Values estimated by a neural network for real and hypothetical materials (not simulated directly).

When O12H20MgN2 (P-1) is calculated with ML-r2SCAN+rVV10 shifted to the HSE06 gap, the birefringence at long wavelengths is 0.063.
When Sr2Ca12Zn3Ga (C2/m) is calculated with ML-r2SCAN, the interband ε2 (1.5 eV) is 13.7.
We ran ML-r2SCAN on Ti2NbGe2 (P4/mbm) and found that its rms Fermi velocity is 3.96 ×10⁵ m/s.
We ran ML-r2SCAN+rVV10 on Sm7DyBi4Te4 (R-3m) and found that its colour CIELAB (L*) is 64.8.
When La2InSi (P63/mmc) is calculated with ML-r2SCAN, the unscreened plasma energy of free electrons is 2.46 eV.
We ran ML-r2SCAN on Sc8Ni2Pt (C2/m) and found that its transverse sound speed is 2.58 km/s.
We ran ML-r2SCAN on LiSi3SeNO4 (P21) and found that its r2SCAN gap without the coupling is 4.69 eV.
When AgPbInF6 (P42nm) is calculated with ML-r2SCAN, the electron mass (in the ab plane) is 1.58 m_e.